According to ML-r2SCAN shifted to the HSE06 gap, GeRuSiO6 (space group P-1) has a direct optical absorption onset E_onset at 10 μm⁻¹ of 2.6 eV. According to ML-DFT-r2SCAN, Ga12PtO20 (space group I23) has an electron polaron mass of 1.6 m_e. At the ML-DFT-r2SCAN level, rhombohedral RuNi2Al4 (space group R-3m) shows a C33 of 315 GPa. According to ML-DFT-r2SCAN, cubic AgCo2S4 (space group Fd-3m) has an elastic anisotropy (universal index) of 0.13.